Machine-learned estimates follow: all values approximate what the named method would give, and none is a calculation or measurement. Some random noise has been added.

Note that the ML-r2SCAN+rVV10 work of separation after relaxation for an overlayer of Ag(111) on Pd₂Si(11-21) (Fe2P structure) with 5.6e14 hydrogen atoms per square centimetre at the buried interface (remark: this method has passed no lab check, and failed one on pairs that react) is about 1.97 J m⁻².
Next is Ta(110) bonded to BaO-terminated BaTiO₃(001) (cubic perovskite structure) with a sheet density of 3.2e14 carbon atoms per cm² in between (remark: not checked against measurements), where ML-r2SCAN meta-GGA puts the interfacial work of separation at 0.60 J m⁻².
Question: For HfN(001) (rock salt structure) coated with In(101), with 1.3e15 fluorine atoms per square centimetre at the boundary (remark: this method has passed no lab check, and failed one on pairs that react), what is the film-substrate work of separation (including relaxation, with the impurity remaining on the surface where it is more stable) in ML-r2SCAN+rVV10? Answer: 0.86 J m⁻².
Density functional theory with ML-r2SCAN meta-GGA puts the work of adhesion (energy per area to part the interface into relaxed surfaces, leaving the impurity where the energy is lower) for the Cr(110)-on-NiGe(011) (MnP structure) interface carrying nitrogen at a coverage of 0.67 ML (remark: not checked against measurements) at 1.2 J m⁻².
For reference, the ML-r2SCAN+rVV10 film-substrate work of separation (including relaxation, with the impurity remaining on the surface where it is more stable) for an overlayer of Ag(111) on W₂C(101) (ζ-Fe2N structure) with carbon at a dose of 8.2e14 cm^-2 at the buried interface (remark: this method has passed no lab check, and failed one on pairs that react) is 1.37 J m⁻².
Next is the Au(111)/MoB(112) (α-MoB structure) boundary decorated with a sheet density of 1.1e15 carbon atoms per cm² (remark: this method has passed no lab check, and failed one on pairs that react), where ML-r2SCAN+rVV10 puts the relaxed separation energy per unit area at 1.1 J m⁻².
We consider B-terminated VB₂(0001) (aluminium diboride structure) coated with Ir(111), with oxygen at a coverage of 0.56 ML at the boundary (remark: this method has passed no lab check, and failed one on pairs that react), for which the ML-r2SCAN+rVV10 separation energy per unit area (after relaxation, impurity kept on the side that minimizes the energy) is 0.7 J m⁻².
Turning to the Pd(111)/KTaO₃(110) (cubic perovskite structure) junction incorporating hydrogen at an areal density of 5.9 nm^-2 (remark: this method failed a lab check: a work of adhesion's change between two substrates), the ML-r2SCAN+rVV10 work of separation (relaxed separated slabs minus the joined interface, per unit area, with the impurity on its preferred side) amounts to 0.6 J m⁻².
For TaN-terminated Ta₂N(11-21) (ε-Fe2N structure) covered first with 8.8e14 fluorine atoms per square centimetre and then with Mo(110) (remark: this method has passed no lab check, and failed one on pairs that react), ML-r2SCAN+rVV10 gives the relaxed work of separation (cost per unit area of detaching the film, with the impurity on the more favourable face) as 0.8 J m⁻².
Density functional theory with ML-r2SCAN+rVV10 puts the relaxed separation work (lower of the values for leaving the impurity on the film or on the substrate) for Re(0001)/MoC(10-10) (tungsten carbide structure) with 1/3 ML of oxygen between film and substrate (remark: this method has passed no lab check, and failed one on pairs that react) at about 2.9 J m⁻².
